Machine-learning estimates for materials that may not exist (not calculations):

With ML-r2SCAN, we obtain for Sn on diamond(110) an interface energy of 3.94 J/m².